A fitted model's guesses for real and hypothetical materials (not calculations).

Compound & Theory & Remark & Formation energy per atom [eV atom⁻¹] \\
\hline
amorphous Si$_{0.55}$Ca$_{0.45}$O$_{0.4}$N$_{0.77}$ & ML-r²SCAN+rVV10 & a learned potential made the glass & -1.9 \\
amorphous Zr58Hf33Si9 oxide & ML-r²SCAN+rVV10 & a learned potential made the glass & -3.6 \\
amorphous Fe62La38 oxide & ML-r²SCAN+rVV10 & a learned potential made the glass & -2.8 \\
amorphous Al$_{0.65}$Hf$_{0.28}$Si$_{0.07}$O$_{0.67}$N$_{0.67}$ & ML-r²SCAN+rVV10 & a learned potential made the glass & -2.3 \\
amorphous Ta46Pb28Zr26 oxide & ML-r²SCAN+rVV10 & a learned potential made the glass & -2.9 \\
amorphous SnO$_{2}$–Ga$_{2}$O$_{3}$–In$_{2}$O$_{3}$–TiO$_{2}$ (50.6 mol% SnO$_{2}$, 15.6 mol% Ga$_{2}$O$_{3}$, 14.3 mol% In$_{2}$O$_{3}$, 19.5 mol% TiO$_{2}$) & ML-r²SCAN+rVV10 & a learned potential made the glass & -2.1 \\
amorphous Ge$_{21}$Te$_{41}$S$_{38}$ (at.%) & ML-r²SCAN+rVV10 & a learned potential made the glass & -0.1 \\
amorphous Fe91B4C5 & ML-r2SCAN & a learned potential made the glass & 0.1 \\
amorphous Ba$_{42}$Sb$_{27}$Te$_{31}$ (at.%) & ML-r²SCAN+rVV10 & a learned potential made the glass & -1.1 \\
amorphous ZnO–GeO$_{2}$ (83 mol% ZnO, 17 mol% GeO$_{2}$) & ML-r²SCAN+rVV10 & a learned potential made the glass & -1.6 \\
amorphous Ge$_{19}$Sb$_{26}$Te$_{37}$Se$_{18}$ (at.%) & ML-r²SCAN+rVV10 & a learned potential made the glass & 0.0 \\
amorphous Sb54Zr25Zn13Hf8 oxide & ML-r²SCAN+rVV10 & a learned potential made the glass & -2.2 \\
amorphous TeO$_{2}$–Sc$_{2}$O$_{3}$ (78.8 mol% TeO$_{2}$, 21.2 mol% Sc$_{2}$O$_{3}$) & ML-r²SCAN+rVV10 & a learned potential made the glass & -1.9 \\
amorphous Ba$_{0.45}$La$_{0.3}$Hf$_{0.17}$Zr$_{0.08}$O$_{0.61}$N$_{0.52}$ & ML-r²SCAN+rVV10 & a learned potential made the glass & -2.4 \\
amorphous Bi$_{2}$O$_{3}$–Na$_{2}$O–ZnO (46.8 mol% Bi$_{2}$O$_{3}$, 36.7 mol% Na$_{2}$O, 16.5 mol% ZnO) & ML-r²SCAN+rVV10 & a learned potential made the glass & -1.4 \\
amorphous TiO$_{2}$–La$_{2}$O$_{3}$–ZrO$_{2}$ (65.8 mol% TiO$_{2}$, 24.2 mol% La$_{2}$O$_{3}$, 9.9 mol% ZrO$_{2}$) & ML-r²SCAN+rVV10 & a learned potential made the glass & -3.6 \\
amorphous Sb$_{16}$Te$_{9}$Se$_{75}$ (at.%) & ML-r²SCAN+rVV10 & a learned potential made the glass & 0.0 \\
amorphous La$_{84}$Ge$_{2}$Sb$_{14}$ (at.%) & ML-r²SCAN+rVV10 & a learned potential made the glass & -0.4 \\
amorphous Mn86Ge14 oxynitride with 42% N & ML-r²SCAN+rVV10 & a learned potential made the glass & -1.3 \\
amorphous Si$_{0.82}$Ba$_{0.08}$Y$_{0.05}$B$_{0.05}$O$_{1.31}$N$_{0.37}$ & ML-r²SCAN+rVV10 & a learned potential made the glass & -2.6 \\
amorphous Sb26P5Te69 & ML-r²SCAN+rVV10 & a learned potential made the glass & 0.1 \\
amorphous Al$_{2}$O$_{3}$-Lu$_{2}$O$_{3}$ (molar ratio 75:25) & ML-r²SCAN+rVV10 & a learned potential made the glass & -3.4 \\
amorphous ZnO–Bi$_{2}$O$_{3}$–HfO$_{2}$ (71.5 mol% ZnO, 11.7 mol% Bi$_{2}$O$_{3}$, 16.8 mol% HfO$_{2}$) & ML-r²SCAN+rVV10 & a learned potential made the glass & -1.9 \\
amorphous Ga$_{28}$In$_{23}$Se$_{29}$S$_{20}$ (at.%) & ML-r²SCAN+rVV10 & a learned potential made the glass & -0.6 \\
amorphous W$_{38}$B$_{62}$ (at.%) & ML-r2SCAN & a learned potential made the glass & 0.0 \\
amorphous Co$_{24}$B$_{53}$P$_{23}$ (at.%) & ML-r2SCAN & a learned potential made the glass & 0.0 \\
amorphous Al64Bi29Hf7 oxide & ML-r²SCAN+rVV10 & a learned potential made the glass & -2.7 \\
amorphous Ta69Pb18Ni13 oxide & ML-r²SCAN+rVV10 & a learned potential made the glass & -2.7 \\
amorphous Si65H28Mo7 at 2.216 g/cm³ & ML-r²SCAN+rVV10 & a learned potential made the glass & 0.2 \\
amorphous MgO–Al$_{2}$O$_{3}$ (70.1 mol% MgO, 29.9 mol% Al$_{2}$O$_{3}$) & ML-r²SCAN+rVV10 & a learned potential made the glass & -3.1 \\
amorphous In$_{2}$O$_{3}$–ZnO–SnO$_{2}$–ZrO$_{2}$ (46 mol% In$_{2}$O$_{3}$, 30.7 mol% ZnO, 14.6 mol% SnO$_{2}$, 8.8 mol% ZrO$_{2}$) & ML-r²SCAN+rVV10 & a learned potential made the glass & -1.9 \\
amorphous Zn47Ga40Si8Sn5 oxide & ML-r²SCAN+rVV10 & a learned potential made the glass & -1.9 \\